Machine-learning estimates, not calculations

Q: What does ML-predicted r²SCAN+rVV10 give for the Fm$\bar{3}$m Au(111)/Cmcm BaCu$_{4}$S$_{3}$(010) interface (remark: this method failed a lab check: work of separation)?
A: The work of separation is 0.74 J/m².